Machine-learning estimates, not calculations

| formula | case | theory | migration barrier [eV] |
|---|---|---|---|
| Sc2O3 | Co(i) with charge +3, bixbyite | ML-HSE06 | 2.15 |